Output of a DFT surrogate for materials that may not exist (not calculations).

| Crystal | Functional | Remark | Threshold shift [V] |
|---|---|---|---|
| a-SiO2/(In,Ta)O_x/a-HfO2 (interlayer with In:Ta = 50:50 and 10.9×10¹⁴ cations cm⁻²) | ML-r2SCAN | a learned potential made the glass; this method failed a lab check; the HfO2 is largely crystalline | -0.124 |
| (Na,Lu)O_x-inserted amorphous SiO2/HfO2 (inserted cations: 75% Na, 25% Lu) | ML-r2SCAN | a learned potential made the glass; this method failed a lab check; the HfO2 is largely crystalline | -1.337 |
| (Ge,Nb)O_x-inserted amorphous SiO2/HfO2 (inserted cations: 75% Ge, 25% Nb) | ML-r2SCAN | a learned potential made the glass; this method failed a lab check; the HfO2 is largely crystalline | -0.105 |
| a-SiO2/(Ce,Cs)O_x/a-HfO2 (interlayer with Ce:Cs = 50:50 and 3.6×10¹⁴ cations cm⁻²) | ML-r2SCAN | a learned potential made the glass; this method failed a lab check; the HfO2 is largely crystalline | -1.010 |
| (Mo,Ca)O_x-inserted amorphous SiO2/HfO2 (inserted cations: 75% Mo, 25% Ca) | ML-r2SCAN | a learned potential made the glass; this method failed a lab check; the HfO2 is largely crystalline | -0.419 |
| (Tm,Dy)O_x-inserted amorphous SiO2/HfO2 (inserted cations: 75% Tm, 25% Dy) | ML-r2SCAN | a learned potential made the glass; this method failed a lab check; the HfO2 is largely crystalline | -0.282 |
| (Ti,Rb)O_x-inserted amorphous SiO2/HfO2 (inserted cations: 75% Ti, 25% Rb) | ML-r2SCAN | a learned potential made the glass; this method failed a lab check; the HfO2 is largely crystalline | -0.692 |
| (Na,Sr)O_x-inserted amorphous SiO2/HfO2 (inserted cations: 75% Na, 25% Sr) | ML-r2SCAN | a learned potential made the glass; this method failed a lab check; the HfO2 is largely crystalline | -1.528 |
| (P,Ag)O_x-inserted amorphous SiO2/HfO2 (inserted cations: 75% P, 25% Ag) | ML-r2SCAN | a learned potential made the glass; this method failed a lab check; the HfO2 is largely crystalline | -0.787 |
| amorphous SiO2/HfO2 with an oxide layer of 50% Pr and 50% Nb | ML-r2SCAN | a learned potential made the glass; this method failed a lab check; the HfO2 is largely crystalline | -0.341 |
| (Dy,W)O_x-inserted amorphous SiO2/HfO2 (inserted cations: 50% Dy, 50% W) | ML-r2SCAN | a learned potential made the glass; this method failed a lab check; the HfO2 is largely crystalline | -0.214 |
| amorphous SiO2/HfO2 with an oxide layer of 75% Ti and 25% Nd | ML-r2SCAN | a learned potential made the glass; this method failed a lab check; the HfO2 is largely crystalline | -0.186 |
| (B,Mo)O_x-inserted amorphous SiO2/HfO2 (inserted cations: 50% B, 50% Mo) | ML-r2SCAN | a learned potential made the glass; this method failed a lab check; the HfO2 is largely crystalline | -0.224 |
| (Sm,Sr)O_x-inserted amorphous SiO2/HfO2 (inserted cations: 50% Sm, 50% Sr) | ML-r2SCAN | a learned potential made the glass; this method failed a lab check; the HfO2 is largely crystalline | -0.892 |
| (Gd,Li)O_x-inserted amorphous SiO2/HfO2 (inserted cations: 75% Gd, 25% Li) | ML-r2SCAN | a learned potential made the glass; this method failed a lab check; the HfO2 is largely crystalline | -0.616 |
| (Po,Ba)O_x-inserted amorphous SiO2/HfO2 (inserted cations: 75% Po, 25% Ba) | ML-r2SCAN | a learned potential made the glass; this method failed a lab check; the HfO2 is largely crystalline | -1.049 |
| (Pm,Pa)O_x-inserted amorphous SiO2/HfO2 (inserted cations: 75% Pm, 25% Pa) | ML-r2SCAN | a learned potential made the glass; this method failed a lab check; the HfO2 is largely crystalline | -0.377 |
| (Y,Sr)O_x-inserted amorphous SiO2/HfO2 (inserted cations: 75% Y, 25% Sr) | ML-r2SCAN | a learned potential made the glass; this method failed a lab check; the HfO2 is largely crystalline | -0.636 |
| (Mg,V)O_x-inserted amorphous SiO2/HfO2 (inserted cations: 50% Mg, 50% V) | ML-r2SCAN | a learned potential made the glass; this method failed a lab check; the HfO2 is largely crystalline | -0.202 |
| (Ta,Rb)O_x-inserted amorphous SiO2/HfO2 (inserted cations: 75% Ta, 25% Rb) | ML-r2SCAN | a learned potential made the glass; this method failed a lab check; the HfO2 is largely crystalline | -0.809 |
| (V,Tl)O_x-inserted amorphous SiO2/HfO2 (inserted cations: 75% V, 25% Tl) | ML-r2SCAN | a learned potential made the glass; this method failed a lab check; the HfO2 is largely crystalline | -0.515 |
| (Y,Be)O_x-inserted amorphous SiO2/HfO2 (inserted cations: 75% Y, 25% Be) | ML-r2SCAN | a learned potential made the glass; this method failed a lab check; the HfO2 is largely crystalline | -0.304 |
| (Bi,P)O_x-inserted amorphous SiO2/HfO2 (inserted cations: 75% Bi, 25% P) | ML-r2SCAN | a learned potential made the glass; this method failed a lab check; the HfO2 is largely crystalline | -0.710 |
| amorphous SiO2/HfO2 with an oxide layer of 75% Al and 25% Sc | ML-r2SCAN | a learned potential made the glass; this method failed a lab check; the HfO2 is largely crystalline | 0.070 |